This document contains no calculations or measurements, only machine-learned estimates of what each named method would give. Some random noise has been added.

Turning to Cr(110)/NaF(001) (rock salt structure) with 8.0 atoms of Mn per square nanometre between film and substrate (remark: not checked against measurements), the surrogate r²SCAN work of adhesion (energy per area to part the interface into relaxed surfaces, leaving the impurity where the energy is lower) amounts to 0.8 J m⁻².
The predicted energy of segregation (dopant at the optimal interface site minus dopant in the semiconductor) for the Li interstitial at the plane of contact between PtGe and Si(111) (remark: an idealized interface), using surrogate r²SCAN, is -0.7 eV.
For Al(111) on B-terminated VB₂(0001) (aluminium diboride structure) with a sheet density of 3.2e14 Mn atoms per cm² where the two meet (remark: not checked against measurements), the interfacial work of separation expected from surrogate r²SCAN is about 2.7 J m⁻².
Going by surrogate HSE06, the binding energy (positive if they attract) (between neutral defects) for a complex of an iron interstitial defect and a substitutional nitrogen impurity at the oxygen site in bromellite (beryllia) should be 6.50 eV.
Question: For an extra C atom between lattice sites at the junction of ErSi and Si(110) (remark: an idealized interface), what is the segregation energy per dopant atom in surrogate r²SCAN? Answer: -2.1 eV.
System: Pt on Ge's site next to Zr on Si's site in zinc-blende SiGe (F-43m, an ordered alloy); functional: surrogate HSE06; association energy (neutral pair from neutral constituents, positive if bound): 1.4 eV.
Within surrogate r²SCAN, the relaxed work of adhesion for Mo(110) bonded to Sc₂O₃(110) (bixbyite structure) with an amount of F equivalent to 0.33 ML in between (remark: not checked against measurements) comes to 1.3 J m⁻².
Q: What is the surrogate r²SCAN best-site segregation energy for a single Zn interstitial at the interface of La₂O₃ on Si(001) (remark: an idealized interface; a learned potential made the glass)? A: about -2.58 eV.
For a system consisting of aluminum in an interstitial position paired with scandium in an interstitial position in cubic zinc telluride ZnTe (No. 216), the surrogate HSE06 pair binding energy (energy cost of separating the pair) for neutral defects is about 0.8 eV.
Q: What is the surrogate r²SCAN dopant segregation energy (positive if the dopant prefers the semiconductor interior to every interface site) for C occupying one Si site sitting between the PdSi film and the Si(110) surface (remark: an idealized interface)? A: about -0.71 eV.
Q: What is the surrogate HSE06 incremental interstitial binding energy for diamond cubic Si (Fd$\bar{3}$m) containing one Cr atom in an interstitial position attached to the dopant-decorated vacancy Sb3V (remark: all defects neutral)? A: 2.2 eV.
What does surrogate r2SCAN+rVV10 give for the relaxed work of adhesion of Bi(0001)/PtSi(111) (MnP structure) with 6.0 atoms/nm² of O between film and substrate (remark: this method has passed no lab check, and failed one on pairs that react)? 0.46 J m⁻².
The bulk-to-interface segregation energy obtained with surrogate r²SCAN for the O interstitial placed at the Ta (bcc)-on-Si(110) interface (remark: an idealized interface) is -0.8 eV.
Density functional theory with surrogate r²SCAN puts the best-site segregation energy (interface minus semiconductor interior) for one Te atom in place of a host Si atom at the interface of V₃Ge on Si(001) (remark: an idealized interface) at -1.7 eV.
The best-site segregation energy (interface minus semiconductor interior) that surrogate r²SCAN assigns to a single Zr interstitial at the Si(110) face beneath a layer of Ta₃Sn (relaxed from COD 4123983) (remark: an idealized interface) is -2.59 eV.
